Estimates from a network trained on simulations

monoclinic Cu2CoV4Te2Se4 in P2/m, no. 10 | ML-r2SCAN+rVV10 | speed of longitudinal sound waves: 4.00 km/s
cubic Zn4IrSc in F-43m, no. 216 | ML-r²SCAN | electron DOS mass m_de: 3.8 m_e
Ti5MoO2N2 in R-3m | ML-r²SCAN | elastic stiffness C12: 150 GPa
C6H10CoO6 in C2/c | ML-r2SCAN+U | logarithmic derivative of the magnetic moment with respect to volume: 0.01
La3Gd2Zn6In4Ga5 in P63/mmc | ML-r²SCAN | ρ: 7.29 g/cm3
LiSr2ReN4 in P21/m, interstitial Re | ML-HSE (remark: further charges may be stable) | (0/+) donor level below the conduction band: 0.77 eV
monoclinic Nb3BaTe3 in P21/m, no. 11 | ML-r2SCAN+rVV10 | elastic stiffness C66: 27.4 GPa
rhombohedral InB9N in R-3m, no. 166 | ML-r²SCAN | elastic stiffness C44: 146.8 GPa
TiCrGa2Mo2C2 in P-3m1 | ML-r²SCAN | ρ: 7.32 g/cm3
monoclinic NdK2P5O15 in Cc, no. 9 | ML-HSE (remark: 4f moments left out) | net magnetization: 0.000 μB per atom
monoclinic WInBiBaO6 in P21/m, no. 11 | ML-r²SCAN | hole Fröhlich coupling constant: 3.6
Y2Pd3ZnGa4 in P-4m2 | ML-r²SCAN | R at λ = 550 nm: 60.0 %